ML estimates for possibly hypothetical materials.

[ML-r2SCAN+rVV10] monoclinic HgSeSi(101) surface (P2₁/m): work function = 4.57 eV
[ML-DFT (r2SCAN)] monoclinic Al₉Co₃Y₂ (C2/c): plasma frequency = 2.63 eV